| formula | symmetry | theory | Abbe no. |
|---|---|---|---|
| monoclinic C12H32Er2O22 | Cm | ML-r2SCAN+rVV10 shifted to the HSE06 gap | 67 |
| monoclinic BiClO2F6 | P2/c | ML-r2SCAN+rVV10 shifted to the HSE06 gap | 29 |
| rhombohedral RbFe3(SO4)2(OH)6 | R-3m | ML-r2SCAN+U shifted to the HSE06 gap | 21 |
| C20H13N3O | P-1 | ML-r2SCAN+rVV10 shifted to the HSE06 gap | 11 |
| triclinic C11H9Br3RuS | P-1 | ML-r2SCAN+rVV10 shifted to the HSE06 gap | 16 |
| trigonal Na2Sn(AsS4)2 | P-3 | ML-r2SCAN shifted to the HSE06 gap | 10 |
| monoclinic Mg2LaPaO6 | P21/c | ML-r2SCAN shifted to the HSE06 gap + spin-orbit coupling | 43 |
| monoclinic C9H16N3O2P | P21 | ML-r2SCAN+rVV10 shifted to the HSE06 gap | 36 |
| triclinic Sn13H20O3 | P-1 | ML-r2SCAN+rVV10 shifted to the HSE06 gap | 6 |
| rhombohedral Sr4MgRe2O12 | R3m | ML-r2SCAN shifted to the HSE06 gap | 14 |
| orthorhombic LiAc4AuO8 | Cmmm | ML-r2SCAN shifted to the HSE06 gap | 31 |
| monoclinic C8H12Br2 | C2/c | ML-r2SCAN+rVV10 shifted to the HSE06 gap | 37 |